Output of a DFT surrogate for known or invented materials:

With ML-r2SCAN meta-GGA, we obtain for CsSr$_2$Co$_2$Ni$_3$Pt$_4$ (Cm) a predicted band gap of 0.0 eV.
Calculations on KTlBeF6 (P21/m) with ML-r2SCAN meta-GGA yield a hole mass of 10 m_e.
With ML-r2SCAN0, we obtain for Ba$_4$Zn$_5$Cu$_4$F$_{29}$ (P6$_3$/m) a formation energy of -2.8 eV/atom.
With ML-HSE06 hybrid DFT, we obtain for Sn$_2$GeTe$_3$ (Pm) a predicted band gap of 0.2 eV.
With ML-r2SCAN+U, we obtain for Ba$_2$MnO$_4$ (Pnma) a predicted band gap of 0.9 eV.
Calculations on a N-on-Se substitution (N$_\text{Se}$) in InSe (P6$_3$/mmc) with ML-r2SCAN+rVV10 with HSE06 band edges (remark: further charges may be stable) yield a transition level above valence band (0/-1) of 0.3 eV.
Calculations on Xe (110) (Fm-3m) grown on BaMgF$_4$ (010) (Cmc2$_1$) with ML-r2SCAN+rVV10 (remark: this method failed a lab check) yield a work of separation of 0.1 J/m².
With ML-r2SCAN meta-GGA, we obtain for Sr$_2$RuH$_6$ (Fm-3m) a formation energy of -0.7 eV/atom.
With ML-r2SCAN meta-GGA, we obtain for NaFr3FeH6 (R-3m) a mean electron effective mass of 0.7 m_e.
With ML-r2SCAN meta-GGA, we obtain for a neutral vacancy on the B sublattice (V$_\text{B}$) in Tb$_2$TiRh$_5$B$_2$ (P4/mbm) (B-rich) a formation energy of 1.2 eV.
With ML-r2SCAN+rVV10, we obtain for amorphous Ni65Sr35 oxide (remark: a learned potential made the glass) a Young's modulus of 66 GPa.
Calculations on Ba$_3$Ti$_2$O$_7$ (I4/mmm) with ML-HSE06 hybrid DFT yield a formation energy of -3.2 eV/atom.
With ML-r2SCAN meta-GGA, we obtain for Mo3Ge2 (P4132) a plasma frequency of 2.9 eV.
With ML-r2SCAN meta-GGA, we obtain for a neutral V vacancy in BVO4 (I41/amd) (V-rich) a formation energy of 13.4 eV.
With ML-r2SCAN meta-GGA, we obtain for Zr2Ti2WC5 (C2/m) a shear modulus of 202 GPa.
With ML-HSE06 hybrid DFT, we obtain for MgZn$_2$N$_2$ (P4$_2$/nmc) a predicted band gap of 1.3 eV.